However they are worded, all statements below give machine-learned estimates of the named method's results, not calculations or measurements. Some random noise has been added.

Surrogate DFT (r2SCAN) | one palladium atom in an interstitial position at the interface between NiSi and Ge(110) (remark: an idealized interface) | solute segregation energy (energy with the dopant at its preferred interface site less that with it in the semiconductor) | about -1.8 eV
Evaluating the binding energy of the added interstitial for a single iron interstitial bound to a monovacancy with three In substituted in its first shell in diamond-cubic Ge (Fd-3m) (remark: all defects neutral) with surrogate hybrid DFT (HSE06) gives about 2.1 eV.
As for a single zirconium interstitial in the interfacial region of YS/Si(111) (remark: an idealized interface), the segregation energy (dopant energy at the best interface site minus that inside the semiconductor) with surrogate DFT (r2SCAN) comes out at -2.49 eV.
Modelling interstitial Cu next to interstitial Nb in alpha-SnO (P4/nmm) with surrogate hybrid DFT (HSE06), one finds that the binding energy (positive if they attract) (between neutral defects) is 0.4 eV.
As for In on Si's site next to interstitial Al in diamond cubic Si (Fd-3m), the pairing energy (positive means attraction) for neutral pair from neutral constituents with surrogate hybrid DFT (HSE06) comes out at 1.8 eV.
